Every entry in this file is a machine-learned estimate of what the listed functional would return, not a calculated or measured result. Some random noise has been added.

Note that the ML-HSE06 complex binding energy (positive if bound) for neutral defects for interstitial Cr next to interstitial Fe in wurtzite GaN (P63mc) is 1.7 eV.
The ML-HSE06 E_b (neutral pair from neutral constituents, positive means attraction) for the As-Al pair (As_Se–Al_Zn) in ZnSe is 3.0 eV.
The ML-HSE06 data give the binding energy of the complex for neutral defects (positive if bound) for interstitial Ag next to interstitial C in theta-Al2O3 (C2/m) as about 3.6 eV.
When C on O's site next to interstitial F in hexagonal La2O3 (P-3m1) is treated with ML-HSE06, the pair binding energy for neutral defects (isolated defects minus complex) is about 0.5 eV.
In the case of Na on Ca's site next to interstitial F in CaF2 (Fm-3m), the E_bind (neutral defects, isolated defects minus complex) from ML-HSE06 is 0.9 eV.
Based on ML-HSE06, the binding energy (positive if they attract) (between neutral defects) for a defect pair of an Ag substitutional on In and an As substitutional on O in cubic indium oxide is estimated at 1.53 eV.
[ML-HSE06] The binding energy (positive if they attract) (between neutral defects) for Se replacing C neighboring Mo replacing Si in 4H-SiC (P63mc, no. 186) is 3.4 eV.
Result for a Cl_F-C_i pair in cubic CaF2, ML-HSE06 level, E_bind (positive = bound) for neutral pair from neutral constituents: about 0.0 eV.
With the ML-HSE06 functional, the association energy for neutral defects (energy released on pairing) for a pair made of substitutional bismuth on the aluminum site and substitutional bismuth on the aluminum site in 2H-AlN works out to about 0.45 eV.
At the ML-HSE06 level, the E$_b$ for neutral pair from neutral constituents (> 0 is attractive) for Bi on N's site next to Nb on Si's site in beta-Si3N4 (P63/m) is 0.6 eV.
Applied to the (Li_i–Sc_i) defect complex in ZnTe (zinc telluride), ML-HSE06 gives the pair binding energy for neutral defects (> 0 is attractive) as 0.8 eV.
